Machine-learning estimates for materials that may not exist (not simulated directly).

We ran an ML model of a learned potential on amorphous As72La28 oxide and found that its mass density is 4.43 g/cc. We ran an ML model of a learned potential on amorphous As46Te54 and found that its mass density is 5.39 g/cc. We ran an ML model of a learned potential on amorphous Ge16S71Te13 and found that its mass density is 2.86 g/cc. We ran an ML model of a learned potential on amorphous Ge90Sr10 oxide and found that its mass density is 3.44 g/cc. When amorphous Ta47Ga32Al21 oxide is calculated with an ML model of a learned potential, the mass density is 5.51 g/cc. We ran an ML model of a learned potential on amorphous As39Mg36La22Y3 oxide and found that its mass density is 4.44 g/cc. When amorphous As24Ga6Ge15Se6Te49 is calculated with an ML model of a learned potential, the mass density is 5.13 g/cc. We ran an ML model of a learned potential on amorphous Si85Sc15 oxide and found that its mass density is 2.33 g/cc. When amorphous Si0.83Sr0.11Nb0.06O1.92 is calculated with an ML model of a learned potential, the mass density is 2.56 g/cc. When amorphous S64Mg28Ta8 oxynitride with 27% N is calculated with an ML model of a learned potential, the mass density is 3.60 g/cc. When amorphous Ge0.59Ta0.34Al0.07O2.135 is calculated with an ML model of a learned potential, the mass density is 4.52 g/cc. We ran an ML model of a learned potential on amorphous Si0.56La0.44OxNy (N/(N+O) = 0.09) and found that its mass density is 4.39 g/cc. When amorphous Sb72Ti28 oxynitride with 40% N is calculated with an ML model of a learned potential, the mass density is 5.10 g/cc. We ran an ML model of a learned potential on amorphous Ge8S18Sb18Se56 and found that its mass density is 4.32 g/cc. When amorphous Si0.84Ta0.12Sr0.04O2.02 is calculated with an ML model of a learned potential, the mass density is 2.89 g/cc. When amorphous As10Ge15Se33Te42 is calculated with an ML model of a learned potential, the mass density is 4.81 g/cc. When amorphous Ta0.52Si0.43Ti0.05OxNy (N/(N+O) = 0.26) is calculated with an ML model of a learned potential, the mass density is 5.26 g/cc. When amorphous La0.46Al0.32Si0.22O1.61 is calculated with an ML model of a learned potential, the mass density is 4.57 g/cc. When amorphous La0.6Mg0.26Si0.14O1.44 is calculated with an ML model of a learned potential, the mass density is 5.20 g/cc. We ran an ML model of a learned potential on amorphous Si0.5Al0.41Sr0.09O1.705 and found that its mass density is 2.64 g/cc. When amorphous Si0.53Ta0.4Y0.07O2.165 is calculated with an ML model of a learned potential, the mass density is 4.36 g/cc. We ran an ML model of a learned potential on amorphous La0.59Al0.28Si0.13O1.565 and found that its mass density is 5.04 g/cc. When amorphous Si55Al24Sc13Ti8 oxide is calculated with an ML model of a learned potential, the mass density is 2.52 g/cc. We ran an ML model of a learned potential on amorphous Si83Ta17 oxide and found that its mass density is 3.02 g/cc. When amorphous Ga44Te56 is calculated with an ML model of a learned potential, the mass density is 5.04 g/cc. We ran an ML model of a learned potential on amorphous Sc0.49Al0.37Si0.14O1.57 and found that its mass density is 3.30 g/cc. When amorphous Ge48Sb13Se39 is calculated with an ML model of a learned potential, the mass density is 4.89 g/cc. We ran an ML model of a learned potential on amorphous As7Ge6Se66Te21 and found that its mass density is 4.52 g/cc. We ran an ML model of a learned potential on amorphous S50Sb17Se18Si15 and found that its mass density is 3.12 g/cc. When amorphous As59Cu41 oxide is calculated with an ML model of a learned potential, the mass density is 3.78 g/cc. When amorphous Ge28As8Se49Te15 is calculated with an ML model of a learned potential, the mass density is 4.40 g/cc. When amorphous Si62Y23Ta15 oxynitride with 16% N is calculated with an ML model of a learned potential, the mass density is 3.98 g/cc.